Estimates, from a fitted model

# ML-estimated bandgap [eV]; ML-estimated incompressibility [GPa]
Ta3Br8, 0.72 21.5
Mn2Mo3O9, 1.58 124
Ga1.25Bi0.75O3, 2.70 102
ZnInPS, 2.12 70
Zn0.98In0.02O, 3.24 140
Y0.94La0.06BS3, 2.85 63
Cs2Cd0.12Hg5.88S7, 1.62 36.8
SrLi2SnO4, 4.47 87
In1.5AgSe2, 1.07 43.2
Lu0.51VPr0.49O4, 3.43 123
HfB65.99O0.01, 1.15 214
Ga2S6SiSr, 3.64 45.9
Ag2BaSiS4, 2.40 49.6
Li3ClO, 6.83 56
LiNbSO6, 3.63 46.5
Fe2SiSe3.96O0.04, 0.79 44.5
Cs2Sn0.97Au0.03F5.97, 4.00 18.4
Y1.88In0.12O3, 5.61 149
AgSnAs, 0.41 58
Rb3Ti2Cl9, 1.77 15.2
Sr2CdP2O8, 5.09 88
orthorhombic Sr3SnBi2Se8 (Pnma), 0.79 41.8
SnV4Se8, 0.18 68
Sr3GeSc0.8Sb1.2Se8, 1.47 42.4